Estimates for ideal, clean interfaces

{"compound": "Fd-3m Bi2Ru2O7(111) on Fm-3m ScS(100)", "method": "ML-r²SCAN+rVV10", "work of separation [J/m²]": 3.17}
{"compound": "F-43m VFeSb(110) on I-42d CuAlTe2(110)", "method": "ML-r²SCAN+rVV10", "work of separation [J/m²]": 2.02}
{"compound": "Al(001) on a S-terminated Ti₂SC(0001) substrate", "method": "ML-r²SCAN+rVV10", "remark": "this method has passed no lab check, and failed one on pairs that react", "work of separation [J/m²]": 1.72}
{"compound": "Fm-3m Au(100) on P63/mmc K3As(0001)", "method": "ML-r²SCAN+rVV10", "remark": "this method failed a lab check: work of separation", "work of separation [J/m²]": 1.14}